Estimates, from a fitted model

Columns: ML-estimated average atomic volume [Å³]; ML-estimated enthalpy of formation [eV/atom]; ML-estimated Debye temperature [kelvin]; ML-estimated bulk modulus B [GPa]
NdSbPt (P6_3/mmc) | 23.5, -1.2, 224, 105
Cs5HIOSe | 38.4, -1.3, 102, 13.3
PdSbS2 | 20.6, -0.37, 226, 45.9
CoTl2KF6 | 16.55, -2.3, 225, 48.8
AlBa2HC3 | 19.04, -0.28, 264, 43.2
SrGe2O2 | 17.99, -1.8, 321, 60
Ge6Ni25S27 | 15.59, -0.48, 350, 93
GaYEu2Se5 | 26.6, -1.8, 215, 48.0
Ti0.4Nb0.6C | 10.73, -0.9, 829, 279
Ga4SBr4 | 27.6, -0.9, 172, 19.1
Sr6In3Cs7 (P-1) | 61.5, -0.18, 90.9, 7.3
Cs2ZnCl8 | 31.5, -1.3, 137, 9.6
Pb2SrP2O8 | 14.06, -2.4, 308, 61
AsH6C2SN3O4 (Cc) | 10.76, -0.60, 269, 15.8
NbH8C2N2O3 | 9.39, -0.79, 333, 18.1
EuInO3 | 13.53, -2.7, 405, 167